Estimated by a model fitted to DFT

When a K–Cu defect pair (Kᵢ–Cuᵢ) in monoclinic HfO₂ (P2₁/c) is calculated with estimated HSE06 hybrid DFT, the binding energy (positive if they attract) (Cu_i(-1) + K_i(+1) → Cu_i–K_i(0)) is 0.62 eV.
When Cl on C's site next to N on Si's site in 4H-SiC (P63mc) is calculated with estimated HSE06 hybrid DFT, the binding energy (positive if they attract) (Cl_C(+2) + N_Si(0) → Cl_C–N_Si(+2)) is 3.54 eV.
When F on O's site next to Mo on Zn's site in wurtzite ZnO (P63mc) is calculated with ML-estimated HSE06 hybrid DFT, the binding energy (positive if they attract) (between neutral defects) is -0.19 eV.
When a Sn–Pd defect pair (Sn_Si–Pd_Si) in diamond cubic Si (Fd3̄m) is calculated with ML-estimated HSE06 hybrid DFT, the binding energy (positive if they attract) (between neutral defects) is 0.24 eV.
We ran ML-HSE06 hybrid DFT on a Lu–B defect pair (Lu_Al–B_Al) in α-Al₂O₃ (R3̄c) and found that its binding energy (positive if they attract) (B_Al(+1) + Lu_Al(0) → B_Al–Lu_Al(+1)) is 0.6 eV.